Ba$_{2}$Au$_{3}$Zn$_{4}$Sn (space group P$\bar{4}$m2) | ML-DFT (r2SCAN) | formation energy -0.51 eV/atom
LiMg$_{4}$Cd$_{4}$ (space group P$\bar{3}$m1) | ML-DFT (r2SCAN) | formation energy -0.11 eV/atom
Ag2ZnMg2 (space group C2/c) | ML-DFT (r2SCAN) | formation energy -0.12 eV/atom
PuCl$_{2}$ (space group P$\bar{3}$m1) | ML-r2SCAN+rVV10 | formation energy -2.29 eV/atom